ML estimates for real and hypothetical materials (not simulated directly).

Formula; Method; Remark; Hole barrier from the first layer into the second [eV]
junction between β-Ga₂O₃ and β-(InₓGa₁₋ₓ)₂O₃ (x = 0.25), coherently strained to (010)-oriented β-Sc₀.₂₅Ga₁.₇₅O₃; an ML model of a dielectric-dependent hybrid + spin-orbit coupling; this method failed a lab check; -0.1
β-In0.25Ga1.75O3/β-Al1.25In0.25Ga0.5O3 on β-Ga2O3(010); an ML model of a dielectric-dependent hybrid + spin-orbit coupling; this method failed a lab check; 0.1
junction between NaNbO₃ and BaₓPb₁₋ₓSnO₃ (x = 0.5), coherently strained to (001)-oriented K₀.₅Na₀.₅TaO₃; an ML model of a dielectric-dependent hybrid + spin-orbit coupling; this method failed a lab check; -0.2
junction between K₀.₅Na₀.₅Ta₀.₂₅Nb₀.₇₅O₃ and CaZrₓTi₁₋ₓO₃ (x = 0.75), coherently strained to (001)-oriented SrTiO₃; an ML model of a dielectric-dependent hybrid + spin-orbit coupling; this method failed a lab check; 0.2
Ba0.5Sr0.5TiO3/KTaO3 on SrTiO3(001); an ML model of a dielectric-dependent hybrid + spin-orbit coupling; this method failed a lab check; 0.5
junction between YₓBi₁₋ₓInO₃ (x = 0.5) and KTaₓNb₁₋ₓO₃ (x = 0.5), coherently strained to (001)-oriented NaTaO₃; an ML model of a dielectric-dependent hybrid + spin-orbit coupling; this method failed a lab check; 1.1
β-Al0.25In0.25Ga1.5O3/β-Al1.5In0.5O3 on β-Ga2O3(−201); an ML model of a dielectric-dependent hybrid + spin-orbit coupling; this method failed a lab check; 0.2
PbHfO3/Sr0.5Ca0.5ZrO3 on LaScO3(001); an ML model of a dielectric-dependent hybrid + spin-orbit coupling; this method failed a lab check; 1.3
junction between β-Al₀.₂₅In₀.₅Ga₁.₂₅O₃ and β-Al₀.₇₅In₀.₅Ga₀.₇₅O₃, coherently strained to (010)-oriented β-Ga₂O₃; an ML model of a dielectric-dependent hybrid + spin-orbit coupling; this method failed a lab check; 0.1
junction between AgTaO₃ and LaInO₃, coherently strained to (001)-oriented BaTiO₃; an ML model of a dielectric-dependent hybrid + spin-orbit coupling; this method failed a lab check; 0.5
PbZr0.25Sn0.75O3/KNb0.25Sb0.75O3 on GdScO3(001); an ML model of a dielectric-dependent hybrid + spin-orbit coupling; this method failed a lab check; 1.1
junction between β-Al₀.₂₅In₀.₂₅Ga₁.₅O₃ and β-(AlₓGa₁₋ₓ)₂O₃ (x = 0.25), coherently strained to (010)-oriented β-Al₀.₇₅In₀.₅Ga₀.₇₅O₃; an ML model of a dielectric-dependent hybrid + spin-orbit coupling; this method failed a lab check; -0.1